Estimates, from a fitted model

For each compound: ML-estimated band gap [eV]; ML-estimated microhardness [HV]; ML-estimated volume per atom V₀ [Å³]; ML-estimated Debye θ [kelvins]
Ga₀.₀₁Al₀.₉₉PSSe₃ = 2.5, 256, 25.5, 214
P-3m1 Hf0.14Ir0.86Se2 = 0.75, 382, 19.73, 225
CdCu₇Se₅I (F4̄3m, No. 216) = 1.3, 122, 20.0, 198
AgSbSe₂O₇ = 3.4, 327, 14.17, 304
I-43d SrBi2S4 = 1.2, 125, 25.4, 213
AgAlGe₃Se₈ = 2.2, 294, 25.4, 198
Cu₂CaI₄ = 3.4, 112, 32.8, 132
MoNiZnMn₂O₆ = 1.9, 664, 10.97, 420
Bi₁.₈₁Sb₀.₁₉S₃ = 1.3, 121, 25.0, 190
InAlSeO₂ = 2.4, 600, 16.15, 343
Sc2Ti3CdO10 = 3.4, 915, 11.63, 549
K₂TiCl₅.₉₄Br₀.₀₆ = 2.4, 107, 26.2, 200
Ba₀.₇Ca₀.₃HfN₂ = 2.1, 1075, 16.34, 341
TeCl = 1.7, 72, 31.0, 145
Nd6Ti2Se3O22 = 3.6, 620, 13.33, 411
LiLa₀.₀₇Co₀.₉₃O₂ = 1.7, 780, 8.37, 608
Tm2Ti2Se2O5 = 1.1, 626, 15.28, 340
AsCuGa₁.₈Sn₀.₂Se₂ = 1.2, 382, 22.4, 277
P-1 Ca0.97Sr0.03Ga2P4O14 = 6.1, 868, 11.76, 538
YCoSe3O9 = 3.6, 429, 14.03, 328
Ag₂In₂Si₀.₈₅Ge₀.₁₅O₆ = 2.8, 550, 13.24, 316
Zn₂K₄As₂Se₇ = 2.1, 101, 28.8, 178
InP₀.₇Sb₀.₃ = 0.8, 401, 27.7, 261
CuGaS₁.₂₄Se₀.₇₆ = 2.1, 396, 19.84, 310
Cd₀.₈₅Hg₀.₁₅S = 1.9, 122, 25.1, 204
Ga₅Se₆ = 2.1, 260, 24.4, 225
HgRb₂S₂ = 3.1, 73, 33.6, 142
Yb3In2Ga3O12 = 3.7, 1209, 12.25, 453
Ag₃KS₂ = 1.3, 53, 22.2, 190
Mo₃K₂S₃O₁₆ = 3.0, 296, 14.77, 293
Y₀.₇₅Tb₀.₂₅NiSb = 0.11, 563, 20.9, 338
NiZnCo₄S₈ = 0.37, 567, 15.34, 397